ML-r2SCAN+rVV10 gives the Ag(111)–β-NaFeO2-type MgSiN2(100) interface (remark: this method failed a lab check) a work of separation of 1.32 J/m².

ML-r2SCAN+rVV10 predicts that the Pt(111)–C49-type ZrSi2(111) interface (remark: this method failed a lab check) has a work of separation of 4.24 J/m².

ML-r2SCAN+rVV10 gives the Cu(001)–tungsten carbide-type MoC(10−10) interface (remark: this method failed a lab check) a work of separation of 3.73 J/m².

ML-r2SCAN+rVV10 gives Bi(0001) on PbWO4(101) (scheelite structure) (remark: this method failed a lab check) a work of separation of 0.27 J/m².